Surrogate-model predictions

At the surrogate hybrid DFT (HSE06) level, the B–Zn complex (B_Ga–Zn_Ga) in monoclinic gallia (remark: shallow levels aren't counted) shows a (+1/+2) charge transition level below the CBM of 3.91 eV.
According to surrogate hybrid DFT (HSE06), Sc on Zr's site next to interstitial N in monoclinic ZrO2 [P21/c] (remark: shallow levels aren't counted) has a (+1/+2) charge transition level below the CBM of 3.82 eV.
At the estimated hybrid DFT (HSE06) level, a vacancy of O next to interstitial Be in bixbyite In2O3 [Ia-3] (remark: shallow levels aren't counted) shows a (+2/+4) charge transition level below the CBM of 0.72 eV.
At the ML-estimated hybrid DFT (HSE06) level, the Lu–Pd complex (Lu_Si–Pd_Si) in zinc blende Si0.5Ge0.5 [F-43m, cubic] (modeled as an ordered alloy) (remark: shallow levels aren't counted) shows a (-1/0) charge transition level below the CBM of 0.71 eV.